crystal & space group & system & theory & remark & result \\
\hline
Ce$_{3}$Au$_{3}$Sb$_{4}$ & #220 & - & ML-evGW0 & - & predicted band gap 0.68 eV \\
NaTl$_{3}$Mo$_{2}$O$_{8}$ & #164 & - & ML-DFT (r2SCAN) & - & hole mass 1.68 m_e \\
a-Si$_{0.64}$Al$_{0.36}$O$_{1.13}$N$_{0.46}$ & - & - & ML-DFT (r2SCAN) & a learned potential made the glass & formation energy -2.36 eV/atom \\
ThSiC$_{2}$ & #19 & - & ML-r2SCANh & without LO-TO splitting & highest zone-center phonon frequency 933 cm⁻¹ \\
Hg2As3P & P21 & (021) surface, from the bulk band edges & ML-hybrid DFT (HSE06) & - & ionization potential 5.03 eV \\
Mn8Co13Sb8 & F-43m & neutral Sb vacancy, Sb-rich & ML-DFT (r2SCAN) & - & formation energy 3.11 eV \\
AcP$_{4}$ & #14 & (010) face & ML-DFT (r2SCAN) & - & surface energy 0.81 J/m² \\
Cs$_{2}$SnTe$_{3}$ & #64 & - & ML-r2SCAN+rVV10 & - & hole mass 1.45 m_e \\
Sc$_{2}$MgTiN & #123 & neutral N vacancy (VN), N-rich & ML-DFT (r2SCAN) & - & formation energy 4.86 eV \\
ScTi$_{2}$O$_{4}$N & #63 & - & ML-hybrid DFT (HSE06) & - & predicted band gap 3.40 eV \\
Na$_{2}$Se$_{5}$ & #12 & - & ML-r2SCAN+rVV10 & - & hole mass 0.59 m_e \\
Li$_{8}$Ca$_{9}$Mg$_{3}$Si$_{8}$ & #10 & - & ML-DFT (r2SCAN) & - & formation energy -0.45 eV per atom \\
CaLaON & P3m1 & - & ML-DFT (r2SCAN) & - & electronic permittivity by r2SCAN 5.04 \\
CsRbPb2 & I41/acd & temperature: 300 & ML-r2SCAN+rVV10 & - & mean lattice thermal conductivity with one isotope of each element at 300 K by the Boltzmann equation in r2SCAN 0.253 W/(m K) \\
AgZn$_{2}$GaO$_{4}$ & #121 & Nb incorporated on the Ga sublattice (NbGa) & ML-r2SCAN with HSE06 band edges & further charges may be stable & transition level above valence band (+1/0) 1.61 eV \\
O impurity in Co at T = 600 K & - & - & ML-DFT (r2SCAN) & - & free energy of segregation to grain boundaries -1.03 eV \\
C$_{18}$H$_{22}$Sc$_{8}$O$_{2}$S$_{2}$ & #2 & - & ML-r2SCAN+rVV10 & - & mean electron effective mass 5.2 electron masses \\
SrMg$_{8}$Hg$_{3}$S$_{12}$ & #63 & - & ML-r2SCANh & - & static dielectric constant 13.5 \\
UCa2Na2S6 & C2/m & S-on-U antisite defect & ML-r2SCAN+rVV10 with HSE06 band edges & further charges may be stable & transition level above valence band (+1/0) 0.78 eV \\
B$_{18}$H$_{20}$Au$_{2}$Sr$_{8}$ & #2 & - & ML-r2SCAN+rVV10 & - & hole mass 1.63 m_e \\
BaMgAs2 & Pm-3m & - & ML-r2SCAN+rVV10 & - & plasma frequency 3.89 eV \\
Ho$_{4}$GaSbS$_{9}$ & #41 & Ni incorporated on the Ga sublattice (NiGa), at the chemical potential limit most favorable to the defect & ML-r2SCAN+rVV10 with HSE06 band edges & further charges may be stable & formation energy with Fermi level in mid gap 0.77 eV \\
amorphous Si71W29 oxide & - & - & ML-r2SCAN+rVV10 & a learned potential made the glass & density 3.41 g/cm³ \\
orthorhombic Gd$_{2}$Mo$_{3}$O$_{12}$ & - & N incorporated on the O sublattice (NO) & ML-r2SCAN with HSE06 band edges & further charges may be stable & transition level above valence band (0/-1) 2.36 eV \\
CaMg$_{4}$Si$_{3}$SnPt$_{10}$ & #129 & - & ML-DFT (r2SCAN) & - & plasma frequency 4.15 eV \\
AlP (110) [F$\bar{4}$3m] covered by Co (0001) [P6$_{3}$/mmc], coincidence cell 2 & - & - & ML-r2SCAN+rVV10 with HSE06 band edges & this method failed a lab check & electron barrier 0.54 eV \\
Rb$_{4}$Ho$_{3}$BiTe$_{8}$ & #166 & Bi–Ho antisite pair, charge: 0 & ML-r2SCAN+rVV10 & - & energy to exchange two nearby atoms 0.00 eV \\
Y2Ni2Ga & Immm & (103) surface & ML-DFT (r2SCAN) & - & work function 3.47 eV \\
Ba$_{12}$USeO$_{24}$ & #38 & (102) face & ML-DFT (r2SCAN) & - & surface energy 0.58 J/m² \\
CsNa$_{3}$TiO$_{4}$ & #2 & - & ML-hybrid DFT (HSE06) & - & predicted band gap 5.12 eV \\
Mg$_{3}$Ta$_{5}$Au$_{4}$ & #123 & - & ML-DFT-PBEsol & - & shear modulus 47.3 GPa \\
a-Zn$_{13}$Sb$_{11}$Se$_{42}$S$_{34}$ (at.%) & - & - & ML-r2SCAN+rVV10 & a learned potential made the glass & formation energy -0.16 eV/atom \\